Surrogate-model predictions

Calculations on scandium trialuminide (111) deposited on dititanium oxide (10-10) with ML-predicted r2SCAN+rVV10 yield an interfacial work of separation of 3.82 J m-2.

With ML-predicted r2SCAN+rVV10, we obtain for ruthenium(0001) deposited on Sr3SiO(100) (remark: this method failed a lab check: work of separation) an interfacial work of separation of 2.04 J m-2.